# Learned estimates of DFT results for possibly hypothetical materials

marcasite-type CuSe$_{2}$ (101) with an orthorhombic PdSi (101) overlayer, lattice match 2 | ML-r²SCAN+rVV10 (remark: this method failed a lab check) | work of separation 1.5 J/m²
Cu1 Nb12 Sb3 Sn3 Tm1 (C2/m, No. 12) | ML-r2SCAN | bulk modulus 148 GPa
Ni2SiO4 (Fd-3m) | ML-r²SCAN+U | formation energy -2.1 eV/atom
Hg$_{0.125}$Cd$_{0.875}$S$_{0.875}$Se$_{0.125}$–Al$_{0.6875}$Ga$_{0.3125}$As$_{0.125}$Sb$_{0.875}$ heterointerface grown on InP(001) | ML-HSE06 + spin-orbit coupling (remark: this method failed a lab check) | hole barrier from the first layer into the second -1.7 eV
Mg2 Sc2 Zr1 (I4/mmm, No. 139), Zr/Mg site exchange, charge: 0 | ML-r2SCAN | energy to exchange two nearby atoms 0.5 eV
Rh (001)/MgAl$_{2}$O$_{4}$ (001) interface | ML-r²SCAN+rVV10 with HSE06 band edges | electron barrier 3.6 eV
K4NaIn2SbTe4S4 (P-42m) | ML-HSE06 | electronic permittivity 5.3
Ba1 Bi3 (Pm$\bar{3}$m, No. 221) | ML-r2SCAN | formation energy -0.6 eV/atom
Ca1 O24 Sr7 Ti8 (Pm$\bar{3}$m, No. 221), nitrogen on the oxygen site | ML-HSE06 (remark: further charges may be stable) | transition level above valence band (+1/0) 1.3 eV
Al2 Mn1 Ni2 O12 P2 Sr1 (Cm, No. 8) | ML-r²SCAN+U and HSE06 | static dielectric constant 9
Ag1 Be2 Ga1 Te4 (Pmn2$_{1}$, No. 31), temperature: 300 | ML-r²SCAN+rVV10 | mean lattice thermal conductivity with one isotope of each element at 300 K by the Boltzmann equation in r2SCAN 5 W/(m K)
amorphous aluminum silicon yttrium oxynitride (Al$_{0.46}$Si$_{0.4}$Y$_{0.14}$O$_{1.434}$N$_{0.177}$) | ML-r2SCAN (remark: a learned potential made the glass) | formation energy -2.9 eV/atom
Ag2 Hg1 S1 Se3 Sn1 (Cm, No. 8) | ML-r²SCAN+rVV10 | formation energy -0.3 eV/atom
Cd1 Cr4 Mn1 S8 (F$\bar{4}$3m, No. 216) | ML-r2SCAN | mean linear thermal expansion at 300 K 7 ppm/K
SiO$_{2}$/HfO$_{2}$ (amorphous, oxide dipole layer with Ca/Gd = 75/25) | ML-r2SCAN (remark: a learned potential made the glass; this method failed a lab check; the HfO2 is largely crystalline) | threshold shift -0.78 V
Mg (10$\bar{1}$0)–Bi$_{2}$Te$_{3}$ monolayer interface | ML-r²SCAN+rVV10 with HSE06 band edges (remark: this method failed a lab check) | electron barrier -0.9 eV